ML-DFT (r2SCAN) predicts that Ba2FrScO4 in P4/mmm has a largest gap in the phonon spectrum of 22 cm-1. ML-DFT (r2SCAN) gives NbBe2 in I4_1/amd a largest gap in the phonon spectrum of 89 cm-1.